Surrogate-model predictions

| formula | method | remark | result |
|---|---|---|---|
| Fm-3m Cu(111) on I4/mmm TiGa3(001) | estimated r2SCAN+rVV10 | - | ideal work of separation (W$_{sep}$) 3.07 J m-2 |
| tetragonal SrGa$_4$(112)/NaCl-type NdTe(100) interface | estimated r2SCAN+rVV10 | - | ideal work of separation (W$_{sep}$) 1.18 J m-2 |
| cubic BaSnO$_3$(100)/rhombohedral KYS$_2$(0001) interface | estimated r2SCAN+rVV10 | - | ideal work of separation (W$_{sep}$) 0.73 J m-2 |
| P42/mnm TaO2(110) on P212121 BaGeO3(001) | estimated r2SCAN+rVV10 | this method failed a lab check: work of separation | ideal work of separation (W$_{sep}$) 1.03 J m-2 |
| tetragonal CuAl$_2$(101)/orthorhombic LaScO$_3$(100) interface | estimated r2SCAN+rVV10 | this method failed a lab check: work of separation | ideal work of separation (W$_{sep}$) 1.44 J m-2 |
| FeSi-type RhSi(110)–Sn(100) interface | estimated r2SCAN+rVV10 | this method has passed no lab check, and failed one on pairs that react | separation work 1.52 J m-2 |
| cubic LaRh$_2$(100)/tetragonal Zr$_3$Si(100) interface | estimated r2SCAN+rVV10 | - | ideal work of separation (W$_{sep}$) 3.89 J m-2 |
| P63/mmc Ti(10-11) on R-3c IrF3(01-12) | estimated r2SCAN+rVV10 | this method failed a lab check: work of separation | ideal work of separation (W$_{sep}$) 4.4 J m-2 |
| Ibam Ti6Ge5(010) on Pm-3m LaZn(100) | estimated r2SCAN+rVV10 | - | ideal work of separation (W$_{sep}$) 2.75 J m-2 |
| hexagonal Y$_5$Ge$_3$(0001)/α-Ta(111) interface | estimated r2SCAN+rVV10 | - | ideal work of separation (W$_{sep}$) 3.69 J m-2 |
| P6/mmm ZrB2(10-11) on R-3m RbTmO2(0001) | estimated r2SCAN+rVV10 | this method failed a lab check: work of separation | ideal work of separation (W$_{sep}$) 0.43 J m-2 |
| rutile-type RuO$_2$(100)/body-centered cubic Mo(111) interface | estimated r2SCAN+rVV10 | - | ideal work of separation (W$_{sep}$) 4.06 J m-2 |
| Pm-3m Ni3Ge(110) on I4/mcm Ir3Si(101) | estimated r2SCAN+rVV10 | - | ideal work of separation (W$_{sep}$) 4.79 J m-2 |
| Pmc21 ScAlN2(110) [wurtzite (10-10)] on Pn-3m Ag2O(110) | estimated r2SCAN+rVV10 | - | ideal work of separation (W$_{sep}$) 2.04 J m-2 |
| Cmce KO(010) on Cc Cu2SnS3(010) | estimated r2SCAN+rVV10 | - | ideal work of separation (W$_{sep}$) 0.69 J m-2 |
| P63/mmc Mo2GaC(0001) on Pmc21 AlGaN2(010) [wurtzite (10-10)] | estimated r2SCAN+rVV10 | this method failed a lab check: work of separation | ideal work of separation (W$_{sep}$) 3.82 J m-2 |